Compound  Symmetry  Case  Theory  Remark  Transition level ε(+1/0) measured from the VBM [eV]
pyrochlore thulium titanate  -  Al substitutional on Ti  ML-DD-RSH-CAM  further charges may be stable; 4f levels left out  1.17
monoclinic magnesium molybdate  No. 12  Y substitutional on O  ML-HSE  further charges may be stable  3.68
ThOS  P4/nmm  O vacancy  ML-HSE  further charges may be stable  1.89
HgCd7Te8  F-43m  La on Hg's site  ML-HSE  further charges may be stable  1.28
triclinic Cu2O4W  No. 2  Zn substitutional on O  ML-HSE  further charges may be stable  1.08
tetragonal BeTe2Zn  No. 122  antisite Zn on the Te sublattice  ML-HSE  further charges may be stable  1.04
tetragonal Cu2HgSiTe4  No. 121  Mn substitutional on Hg  ML-HSE  further charges may be stable  0.01
hexagonal tin(IV) sulfide  No. 186  Nb substitutional on Sn  ML-HSE  further charges may be stable  1.17
hexagonal N3NbSr3  No. 176  O substitutional on N  ML-HSE  further charges may be stable  1.11
Cu2BeSiS4  I-42m  P on Si's site  ML-r2SCAN with HSE06 band edges  further charges may be stable  1.21
tetragonal FeLiSe2  No. 111  S substitutional on Se  ML-HSE  further charges may be stable  0.01
CaSc2O4  Cmcm  Sc on Ca's site  ML-DD-RSH-CAM  further charges may be stable  5.71
Cu3VSe4  P-43m  interstitial Se  ML-HSE  further charges may be stable  0.24
KTbCr2O8  P212121  interstitial O  ML-r2SCAN with HSE06 band edges  further charges may be stable; 4f levels left out  1.68
hexagonal GaO3Y  No. 185  O monovacancy  ML-HSE  further charges may be stable  3.56
KCaF3  Pnma  F vacancy  ML-r2SCAN with HSE06 band edges  further charges may be stable  7.07
monoclinic CuS3V  No. 15  antisite S on the vanadium sublattice  ML-DD-RSH-CAM  further charges may be stable  0.43
monoclinic BiO6Ra2Sb  No. 12  antisite Bi on the Ra sublattice  ML-r2SCAN with HSE06 band edges  further charges may be stable  2.12
CaV2O6  I4/mmm  Si on V's site  ML-r2SCAN with HSE06 band edges  further charges may be stable  0.86
o-zirconium(IV) nitride  -  Te substitutional on N  ML-r2SCAN with HSE06 band edges  further charges may be stable  1.97
monoclinic KOH·3H2O  No. 14  Ca substitutional on K  ML-r2SCAN+rVV10 with HSE06 band edges  further charges may be stable  6.28
ScCuO2  R-3m  interstitial Cu  ML-HSE  further charges may be stable  2.72
tetragonal lead monoxide  No. 129  Ca substitutional on Pb  ML-HSE  further charges may be stable  0.01
orthorhombic Ac2H3O9Sb3  No. 62  W substitutional on Sb  ML-PBE0  further charges may be stable  2.96